# Machine-learning estimates (not calculations)

ML-r2SCAN with HSE06 band edges run on Ag2ZnGeS4 [No. 82], silver-site vacancy, growth conditions giving the lowest defect formation energy (remark: further charges may be stable) finished: formation energy at the VBM for charge state 0 = 1.09 eV
ML-r2SCAN with HSE06 band edges run on zinc germanium phosphide (ZnGeP2) [No. 122], germanium-on-phosphorus antisite defect, growth conditions giving the lowest defect formation energy (remark: further charges may be stable) finished: formation energy at the VBM for charge state 0 = 1.06 eV